Surrogate-model predictions for known or invented materials

Calculations on bilayer AcCl(OH)2 with ML-r2SCAN+rVV10 (remark: this method failed a lab check) yield a work of adhesion (Wad) of 0.653 J m⁻². With ML-r2SCAN+rVV10 with HSE06 band edges, we obtain for Fm-3m Ni(100) on P-4m2 Si3Ge(112) [diamond structure (110)] (remark: this method failed a lab check) a barrier height ΦBn of 0.48 eV.